Machine-learning estimates, not calculations

Compound & Space group & Case & Functional & Remark & Result \\
\hline
zircon-type hafnium silicate & - & Sn_Hf–Ti_Hf center & surrogate HSE & shallow levels aren't counted & E(−1/0) - E_VBM 3.76 eV \\
zinc-blende gallium phosphide & F-43m & Si_Ga–F_i center & ML-HSE & shallow levels aren't counted & E(0/+2) - E_VBM 0.02 eV \\
h-BN & P63/mmc & B on N's site next to P on N's site & surrogate HSE & shallow levels aren't counted & E(−2/−1) - E_VBM 4.51 eV \\
monoclinic zirconia & - & K_Zr–Ti_Zr center & surrogate HSE & shallow levels aren't counted & E(−4/−3) - E_VBM 4.63 eV \\
diamond cubic Si & Fd-3m & Au on Si's site next to Au on Si's site & surrogate HSE & shallow levels aren't counted & E(−2/−1) - E_VBM 0.98 eV \\
monoclinic IGZO (InGaZnO4) & P2/m & Nb_In–V_In center, atomically ordered alloy & estimated HSE & shallow levels aren't counted & E(0/+2) - E_VBM 0.7 eV \\
4H-silicon carbide & P6_3mc & C_i–Co_i center & ML-HSE & shallow levels aren't counted & E(0/+1) - E_VBM 1.77 eV \\
ZrSiO4 & I41/amd & La on Zr's site next to Mg on Zr's site & estimated HSE & shallow levels aren't counted & E(−3/−2) - E_VBM 1.56 eV \\
wurtzite GaN & P63mc & S on N's site next to W on Ga's site & ML-HSE & shallow levels aren't counted & E(+3/+4) - E_VBM 0.63 eV \\
monoclinic hafnium oxide & - & Lu_Hf–Be_i center & ML-predicted HSE & shallow levels aren't counted & E(−1/+1) - E_VBM 4.59 eV \\
zinc-blende SiGe & F-43m & Sn on Si's site next to interstitial Be, an ordered alloy & surrogate HSE & shallow levels aren't counted & E(0/+2) - E_VBM 0.33 eV \\
α-alumina & R-3c & Ge_Al–Li_Al center & ML-HSE & shallow levels aren't counted & E(−3/−1) - E_VBM 6.52 eV \\
anatase (titanium dioxide) & - & Se_O–Ta_Ti center & estimated HSE & shallow levels aren't counted & E(+7/+8) - E_VBM 0.4 eV \\
rutile tin dioxide & P4_2/mnm & Ge_Sn–N_O center & ML-predicted HSE & shallow levels aren't counted & E(+4/+5) - E_VBM 0.47 eV \\
alpha-quartz SiO2 & P3221 & Te on O's site next to interstitial O & ML-estimated HSE & shallow levels aren't counted & E(−1/0) - E_VBM 5.05 eV \\
monoclinic ordered Hf0.5Zr0.5O2 & Pc & Ga_Hf–Se_O center, atomically ordered alloy & ML-HSE & shallow levels aren't counted & E(−1/+1) - E_VBM 2.1 eV \\